Learned estimates of DFT results for possibly hypothetical materials.

When Ba3BeNi3Cl15F2 [C2] is calculated with ML-r²SCAN, the bulk modulus is 25 GPa.
When Rh₅InGa₄ [P4/mmm] is calculated with ML-r²SCAN, the bulk modulus is 200 GPa.